Surrogate-model predictions

monoclinic Pt6Si5 (001) on a hexagonal Mg (0001) substrate was studied in surrogate r2SCAN+rVV10, where its W_sep equals 2.61 J/m^2.
Within surrogate r2SCAN+rVV10, hexagonal Mo2GaC (10-12) on a rhombohedral NiS (11-20) substrate is found to have a W_sep of 2.08 J/m^2.
Within surrogate r2SCAN+rVV10, tetragonal In (101) on a monoclinic MoO2 (100) substrate is found to have a W_sep of 0.79 J/m^2.
tetragonal IrO2 (100) on an orthorhombic LaAsTe (001) substrate was studied in surrogate r2SCAN+rVV10 (remark: this method failed a lab check: work of separation), where its W_sep equals 2.05 J/m^2.
Within surrogate r2SCAN+rVV10, R-3m As(0001) on P63/mmc Ru(0001) is found to have a W_sep of 2.12 J/m^2.
hexagonal Er (10-10) on a cubic LiGa (100) substrate was studied in surrogate r2SCAN+rVV10, where its W_sep equals 2.15 J/m^2.
Within surrogate r2SCAN+rVV10, TaN (10-10) (P-62m) on a tetragonal HfSiS (001) substrate is found to have a W_sep of 1.84 J/m^2.
rhombohedral InSe (0001) on a cubic Na2O (110) substrate was studied in surrogate r2SCAN+rVV10, where its W_sep equals 0.28 J/m^2.
Within surrogate r2SCAN+rVV10, the TiAl (101)–LiGaO2 (100) (β-NaFeO2 type) interface (remark: this method failed a lab check: a work of adhesion's change between two substrates) is found to have a W_sep of 2.45 J/m^2.
Pnnm RuP2(101) on F-43m ZnTe(100) was studied in surrogate r2SCAN+rVV10, where its W_sep equals 1.31 J/m^2.
Within surrogate r2SCAN+rVV10, tetragonal PbBrF (001) on a tetragonal BaCu2O2 (001) substrate is found to have a W_sep of 0.48 J/m^2.
Cmcm HfTe5(010) on P63mc PbI2(0001) was studied in surrogate r2SCAN+rVV10 (remark: this method failed a lab check: work of separation), where its W_sep equals 0.18 J/m^2.
cubic ScF3 (110) on a cubic TiPtGe (100) substrate was studied in surrogate r2SCAN+rVV10, where its W_sep equals 1.07 J/m^2.
Within surrogate r2SCAN+rVV10, Ibam SiSe2(100) on Cm ScAl3N4(010) [wurtzite (11-20)] is found to have a W_sep of 0.41 J/m^2.
Within surrogate r2SCAN+rVV10, tetragonal AlInP2 (100) [zincblende (110)] on a trigonal Si3N4 (10-10) substrate is found to have a W_sep of 2.14 J/m^2.
orthorhombic ZnSiN2 (100) on a rhombohedral RbDyO2 (0001) substrate was studied in surrogate r2SCAN+rVV10, where its W_sep equals 0.51 J/m^2.
Within surrogate r2SCAN+rVV10, cubic LuMg (111) on a hexagonal NbSe2 (0001) substrate is found to have a W_sep of 2.33 J/m^2.
Within surrogate r2SCAN+rVV10, tetragonal CoGa3 (100) on a tetragonal MoB (001) substrate is found to have a W_sep of 3.14 J/m^2.
Within surrogate r2SCAN+rVV10, Pm-3m TaIr3(100) on Fd-3m LaPt2(111) is found to have a W_sep of 4.18 J/m^2.
Within surrogate r2SCAN+rVV10, the V (110)–B-terminated ScB2 (0001) (aluminium diboride type) interface (remark: this method has passed no lab check, and failed one on pairs that react) is found to have a W_sep of 6.99 J/m^2.
Within surrogate r2SCAN+rVV10, P63/mmc Ti(0001) on C2/m As2Te3(100) (remark: this method failed a lab check: work of separation) is found to have a W_sep of 3.29 J/m^2.
cubic Cu3NbSe4 (110) on an orthorhombic Bi2S3 (100) substrate was studied in surrogate r2SCAN+rVV10, where its W_sep equals 0.48 J/m^2.
cubic Cu3Au (100) on a cubic Ti3InN (100) substrate was studied in surrogate r2SCAN+rVV10, where its W_sep equals 3.12 J/m^2.
Within surrogate r2SCAN+rVV10, tetragonal Ta4N5 (001) on a cubic Ni3Si (100) substrate is found to have a W_sep of 3.49 J/m^2.
Within surrogate r2SCAN+rVV10, rhombohedral Ti5Al2C3 (0001) on a rhombohedral TeO3 (01-12) substrate (remark: this method failed a lab check: work of separation) is found to have a W_sep of 10.31 J/m^2.
cubic YPt3 (100) on a tetragonal TaMoN (001) substrate was studied in surrogate r2SCAN+rVV10, where its W_sep equals 2.69 J/m^2.
Pmmn Ag3Sn(100) on I41md NbP(101) was studied in surrogate r2SCAN+rVV10, where its W_sep equals 1.98 J/m^2.
Within surrogate r2SCAN+rVV10, P4/nmm ZrS(001) on Pm-3m TbZn(100) is found to have a W_sep of 2.28 J/m^2.
Within surrogate r2SCAN+rVV10, cubic RhSi (111) on an orthorhombic HfSi (001) substrate is found to have a W_sep of 4.1 J/m^2.
cubic Ca (111) on a tetragonal Ti2N (111) substrate was studied in surrogate r2SCAN+rVV10, where its W_sep equals 1.83 J/m^2.
Within surrogate r2SCAN+rVV10, tetragonal Mo5Si3 (110) on a cubic LaPt2 (110) substrate is found to have a W_sep of 3.38 J/m^2.
the NiAl (110)–InTaO4 (−111) (wolframite type) interface was studied in surrogate r2SCAN+rVV10 (remark: this method failed a lab check: a work of adhesion's change between two substrates), where its W_sep equals 1.28 J/m^2.